Estimated by a model fitted to DFT

Crystal, Functional, Remark, Work of separation [J/m²]
P6/mmm LaGa2 (10-11) on I4/mcm Mo2B (001), ML-estimated r2SCAN+rVV10, -, 3
Pm-3m HoMg(100) on P63mc Ru7B3(10-10), ML-estimated r2SCAN+rVV10, -, 4.35
Pm-3m ZrIr3(100) on Pm-3m Cu3Au(100), ML-estimated r2SCAN+rVV10, -, 4.14
Cmcm YGe (010) on Fm-3m Ag (110), ML-estimated r2SCAN+rVV10, -, 2.14
P63/mmc Pm (0001) on P63/mmc CuS (0001), ML-estimated r2SCAN+rVV10, -, 4.46
Fm-3m NaBr (100) on Pnma Sr2Si (001), ML-estimated r2SCAN+rVV10, -, 0.48
Pm-3m YZn(111) on I4/mmm MoSi2(001), ML-estimated r2SCAN+rVV10, -, 2.93
Pmn21 WTe2 (001) on Pnma Co2Si (100), ML-estimated r2SCAN+rVV10, -, 1.68
P-4m2 AlGaAs2 (112) [zincblende (110)] on Pmc21 AlGaN2 (100) [wurtzite (11-20)], ML-estimated r2SCAN+rVV10, -, 1.28
P6/mmm YSi2 (10-10) on I-42d CuBSe2 (110), ML-estimated r2SCAN+rVV10, this method failed a lab check: work of separation, 0.54
Rh(111) on Mo-ended Mo3Si(001) (A15 structure), ML-estimated r2SCAN+rVV10, "this method has passed no lab check, and failed one on pairs that react", 4.37
Pmc21 AlGaN2(010) [wurtzite (10-10)] on Cmcm BaCu4S3(010), ML-estimated r2SCAN+rVV10, -, 0.6
P41212 Ti5Si4 (100) on R-3m KYS2 (0001), ML-estimated r2SCAN+rVV10, this method failed a lab check: work of separation, 0.41
R-3c PrAlO3 (10-14) on Fd-3m Si (110), ML-estimated r2SCAN+rVV10, -, 1.67
P4/mbm Hf3Ge2(111) on Pna21 MgSiN2(100), ML-estimated r2SCAN+rVV10, this method failed a lab check: work of separation, 2.8
Pm-3m YbPd (110) on P4132 Ta3Al2C (110), ML-estimated r2SCAN+rVV10, -, 3.04
Imma Zn2SnO4 (001) [spinel (100)] on I-42d AgInS2 (101), ML-estimated r2SCAN+rVV10, -, 1.08
I41md NbP (103) on P6222 NbGe2 (10-10), ML-estimated r2SCAN+rVV10, -, 2.55
I-4 ZnIn2Se4 (001) on Pnma SrHfO3 (010), ML-estimated r2SCAN+rVV10, -, 1.15
Fm-3m Rb2O (110) on P63/mmc WS2 (0001), ML-estimated r2SCAN+rVV10, -, 0.49
Fm-3m TiN (100) on Cmc21 BaZnF4 (010), ML-estimated r2SCAN+rVV10, this method failed a lab check: work of separation, 0.57
Cu (111)/YVO4 (110) stack, ML-estimated r2SCAN+rVV10, this method failed a lab check: a work of adhesion's change between two substrates, 0.71
Pm-3m TmMg(110) on Im-3m Na(111), ML-estimated r2SCAN+rVV10, -, 0.89
Cmcm ScGe (001) on F-43m SiC (110), ML-estimated r2SCAN+rVV10, this method failed a lab check: work of separation, 2.37